Estimates, from a fitted model

Columns: ML-estimated band gap [eV]; ML-estimated volume modulus [GPa]; ML-estimated thermal conductivity [W/(m K)]; ML-estimated α_L [ppm/K]
Te₀.₂Bi₁₁.₈TiO₂₀: 3.12, 66, 1.04, 13.1
Ca0.6Cd0.4I2: 4.36, 17.5, 0.76, 25.5
CsH₃S₀.₁Se₁.₉O₆: 4.86, 17.8, 0.97, 32.7
Hf0.06Zr0.94Se2: 1.10, 36.0, 5.00, 13.9
monoclinic Cu₂Si₀.₉₇Sn₀.₀₃S₃ (No. 9): 2.30, 92, 1.59, 9.1
SrNb₂Al₀.₀₈V₁.₉₂O₁₁: 2.12, 67, 2.15, 5.3
NaCeGa₄O₈: 3.70, 111, 3.09, 8.0
RbHo₂Ag₃Ge₂Se₇: 1.67, 38.7, 0.52, 13.9
ScAsSe₂O₈: 4.90, 42.6, 2.18, 13.7
BaMgBi₀.₉₇Y₀.₀₃F: 0.85, 41.6, 2.07, 18.8
Nd₃YbSe₆: 1.24, 73, 0.96, 13.0
Ag₀.₉₄Cu₀.₀₆AuF₆: 1.72, 23.6, 1.68, 24.1
AlTl₄InS₉: 1.99, 24.9, 0.52, 17.5
Ni3VO6: 2.06, 156, 5.3, 10.0
LuFe₀.₈₅Nd₀.₁₅O₃: 2.06, 187, 3.96, 9.1
In₀.₃₆Ga₁.₆₄HgSe₄: 1.87, 39.4, 1.06, 9.1
Sr₂As₁.₃₁Sb₀.₆₉Se₅: 1.29, 34.8, 0.57, 17.3
Cr₃O₄: 3.07, 214, 11.8, 7.2
NaNiSb₃Se₆: 0.81, 36.6, 0.65, 18.8
Tl₂Na₂GeO₄: 3.10, 40.6, 1.13, 19.0
Tb₄Ti(SO)₄: 0.97, 101, 1.69, 11.1
LaC₆H₅O₈: 4.31, 26.9, 2.27, 20.4
Cs₃Nb₂SnSe₁₁: 1.38, 16.9, 0.53, 26.1
Sr₂GeO₄: 5.08, 88, 2.61, 11.3
RbBiCdSe3: 1.33, 22.3, 0.463, 20.0
SbP₄H₅₆C₂₄Br₉: 3.48, 8.1, 1.68, 32.0
RbFe₀.₈Mn₀.₂PO₄: 2.91, 62, 2.05, 12.7
ZrK₄S₄: 3.27, 20.6, 1.25, 26.6
BiSe₂SbO: 0.69, 57, 0.98, 16.1
Na₂YO₄: 4.11, 66, 2.45, 20.8
Hf₀.₆Ti₀.₄Ni₅B₂O₁₀: 3.04, 176, 3.62, 9.0
trigonal SrBa₂Sb₂ (No. 164): 1.39, 26.3, 1.38, 16.7